The following values are all machine-learning estimates of the named functional's results, rather than calculations or measurements. Some random noise has been added.

Based on surrogate DFT-HSE06, the binding energy (positive if they attract) (between neutral defects) for the Ru_{i}–Si_{O} center in monoclinic ZrO2 (#14) is estimated at 3.2 eV.
Q: What is the surrogate DFT-HSE06 pair binding energy (neutral defects, energy released on pairing) for interstitial H next to interstitial Pd in Si2N2O (Cmc21)? A: about 1.7 eV.
The value we adopt for the surrogate DFT-HSE06 binding energy (positive if they attract) (between neutral defects) of the O-Ca pair (O_i–Ca_Zr) in monoclinic zirconium(IV) oxide (P21/c, monoclinic) is 0.70 eV.
Surrogate DFT-HSE06 puts the E_b (neutral pair from neutral constituents, energy released on pairing) for the strontium–silver complex (Sr_Al–Ag_La) in rhombohedral lanthanum aluminium oxide at about 0.1 eV.
For the E_bind (positive means attraction) for neutral pair from neutral constituents of Ba on W's site next to Nb on W's site in 2H-WS2 (P63/mmc), surrogate DFT-HSE06 yields 0.26 eV.
The surrogate DFT-HSE06 binding energy (drop in energy from two distant neutral defects to one neutral pair) for Nb on the Te sublattice and one Cl atom adsorbed on the sheet side by side in ML MoTe2 is 2.5 eV.
The entry for an interstitial F atom neighboring an interstitial Ti atom in rutile stannic oxide (P4₂/mnm, #136) records the surrogate DFT-HSE06 pairing energy (neutral pair from neutral constituents, isolated defects minus complex) as 4.28 eV.
Within surrogate DFT-HSE06, the pair binding energy for neutral pair from neutral constituents (> 0 is attractive) for the Cl-Bi pair (Cl<sub>O</sub>–Bi<sub>O</sub>) in wurtzite ZnO comes to 0.7 eV.
The surrogate DFT-HSE06 number for the pair binding energy for neutral defects (energy cost of separating the pair) of a pair made of the Nb interstitial and the Na interstitial (Nb_i–Na_i) in wurtzite aluminum nitride is 1.6 eV.
Estimated binding energy E_b for neutral defects (energy cost of separating the pair) for C substituting for O complexed with As substituting for O in anatase TiO2 (surrogate DFT-HSE06): 1.9 eV.
Within surrogate DFT-HSE06, the pair binding strength (energy by which the neutral pair lies below its separate neutral constituents) for an added Sc atom on top of the layer next to an adsorbed N atom in ML MoTe2 comes to 1.4 eV.
Our surrogate DFT-HSE06 estimate of the association energy (isolated defects minus complex) for neutral pair from neutral constituents for a nearest-neighbor Cu<sub>i</sub>–Au<sub>Ge</sub> pair in α-quartz germanium oxide is about 3.8 eV.
We report the surrogate DFT-HSE06 association energy for neutral defects (positive means attraction) for Co on Mg's site next to Ti on Mg's site in MgO (Fm-3m) as 2.1 eV.
With surrogate DFT-HSE06, the association energy for neutral defects (positive means attraction) for the Y(Zr)–Ga(Hf) center in ordered Hf0.5Zr0.5O2 (Pc, No. 7, ordered mixed crystal) is 0.5 eV.
The value we adopt for the surrogate DFT-HSE06 pair binding energy (neutral pair from neutral constituents, positive if bound) of interstitial B next to interstitial Fe in wurtzite ZnO (P63mc) is 1.3 eV.
In surrogate DFT-HSE06, the binding energy (positive if they attract) (between neutral defects) associated with the C-C pair (C_O–C_O) in m-HfO2 is about 4.1 eV.
